# Estimates from a network trained on simulations for possibly hypothetical materials

formula; space group; method; result
Si2FeGa; F-43m; ML-r2SCAN, quasi-harmonic to first order; r²SCAN orientation-averaged coefficient of linear thermal expansion at 300 K 12 ppm/°C
BiAsO4; P2/c; ML-DFT (r2SCAN); α_V/3 at 300 K 9 ppm/°C
CsV4Se8O24Cl; I4; ML-r2SCAN+U; α_V/3 at 300 K 15 ppm/°C
Ta7NbGa15Ir2Au7; P4mm; ML-r2SCAN, quasi-harmonic to first order; r²SCAN orientation-averaged coefficient of linear thermal expansion at 300 K 10 ppm/°C
Fr2KAgF6; Fm-3m; ML-r2SCAN, quasi-harmonic to first order; r²SCAN orientation-averaged coefficient of linear thermal expansion at 300 K 26 ppm/°C
BaGdZn2Sn2; P-3m1; ML-r2SCAN, quasi-harmonic to first order; r²SCAN orientation-averaged coefficient of linear thermal expansion at 300 K 15 ppm/°C
Rh4Si3; Pnma; ML-r2SCAN, quasi-harmonic to first order; r²SCAN orientation-averaged coefficient of linear thermal expansion at 300 K 9 ppm/°C
YCu5B2; Immm; ML-r2SCAN, quasi-harmonic to first order; r²SCAN orientation-averaged coefficient of linear thermal expansion at 300 K 13 ppm/°C